At the ML-HSE06 + SOC level, the junction between Ga0.6875Al0.3125Sb and In0.5Al0.5As0.75Sb0.25 on a (001) GaSb substrate (remark: this method failed a lab check) shows a valence-band edge of Al0.3125Ga0.6875Sb above that of In0.5Al0.5As0.75Sb0.25 of 0.43 eV.
According to ML-HSE06 + SOC, the junction between AlSb0.9375As0.0625 and AlSb0.75As0.25 on a (001) InAs substrate (remark: this method failed a lab check) has a valence-band edge of AlAs0.0625Sb0.9375 above that of AlAs0.25Sb0.75 of 0.09 eV.
According to ML-HSE06 + SOC, AlAs0.75Sb0.25/In0.125Al0.75Ga0.125As0.5625Sb0.4375 on GaAs(001) (remark: this method failed a lab check) has a valence-band edge of AlAs0.75Sb0.25 above that of In0.125Al0.75Ga0.125As0.5625Sb0.4375 of -0.39 eV.
At the ML-HSE06 + SOC level, the junction between Ga0.0625In0.9375As and GaSb0.5625As0.4375 on a (110) GaSb substrate (remark: this method failed a lab check) shows a valence-band edge of In0.9375Ga0.0625As above that of GaAs0.4375Sb0.5625 of -0.44 eV.
At the ML-HSE06 + SOC level, the junction between In0.375Ga0.625P0.5Sb0.5 and indium arsenide on a (001) AlSb substrate (remark: this method failed a lab check) shows a valence-band edge of In0.375Ga0.625P0.5Sb0.5 above that of InAs of 0.32 eV.
At the ML-HSE06 + SOC level, the junction between Al0.625In0.375P and Ga0.125Al0.875As on a (001) GaAs0.8125Sb0.1875 substrate (remark: this method failed a lab check) shows a valence-band edge of In0.375Al0.625P above that of Al0.875Ga0.125As of -0.28 eV.
According to ML-HSE06 + SOC, the junction between In0.75Al0.1875Ga0.0625As and In0.25Al0.25Ga0.5As0.5Sb0.5 on a (110) GaSb substrate (remark: this method failed a lab check) has a valence-band edge of In0.75Al0.1875Ga0.0625As above that of In0.25Al0.25Ga0.5As0.5Sb0.5 of -0.33 eV.
At the ML-HSE06 + SOC level, the junction between Al0.625In0.375As and gallium arsenide on a (001) GaAs substrate (remark: this method failed a lab check) shows a valence-band edge of In0.375Al0.625As above that of GaAs of -0.20 eV.
According to ML-HSE06 + SOC, In0.75Al0.25As0.875Sb0.125/In0.125Ga0.875As0.125Sb0.875 on InAs(001) (remark: this method failed a lab check) has a valence-band edge of In0.75Al0.25As0.875Sb0.125 above that of In0.125Ga0.875As0.125Sb0.875 of -0.53 eV.
According to ML-HSE06 + SOC, the junction between CdS0.25Se0.0625Te0.6875 and Mg0.0625Cd0.9375Te on a (001) CdTe substrate (remark: this method failed a lab check) has a valence-band edge of CdS0.25Se0.0625Te0.6875 above that of Cd0.9375Mg0.0625Te of -0.04 eV.
According to ML-HSE06 + SOC, the junction between AlP0.5As0.5 and gallium arsenide on a (001) In0.3125Ga0.6875P substrate (remark: this method failed a lab check) has a valence-band edge of AlAs0.5P0.5 above that of GaAs of -0.88 eV.
At the ML-HSE06 + SOC level, the junction between CdTe0.25Se0.75 and Cd0.3125Mg0.6875Se0.5Te0.5 on a (001) CdSe0.5Te0.5 substrate (remark: this method failed a lab check) shows a valence-band edge of CdSe0.75Te0.25 above that of Cd0.3125Mg0.6875Se0.5Te0.5 of 0.25 eV.
At the ML-HSE06 + SOC level, the junction between Ga0.8125Al0.1875As and Ga0.5In0.5P on a (001) GaAs substrate (remark: this method failed a lab check) shows a valence-band edge of Al0.1875Ga0.8125As above that of In0.5Ga0.5P of 0.37 eV.
At the ML-HSE06 + SOC level, the junction between Al0.75In0.25As and InP0.75As0.25 on a (001) Zn0.125Cd0.875Se substrate (remark: this method failed a lab check) shows a valence-band edge of In0.25Al0.75As above that of InAs0.25P0.75 of 0.03 eV.
According to ML-HSE06 + SOC, the junction between Ga0.5625In0.4375As and Al0.6875In0.3125As on a (110) InP substrate (remark: this method failed a lab check) has a valence-band edge of In0.4375Ga0.5625As above that of In0.3125Al0.6875As of 0.30 eV.
According to ML-HSE06 + SOC, the junction between ZnTe0.5625S0.4375 and In0.25Al0.0625Ga0.6875P on a (001) GaP substrate (remark: this method failed a lab check) has a valence-band edge of ZnS0.4375Te0.5625 above that of In0.25Al0.0625Ga0.6875P of 0.39 eV.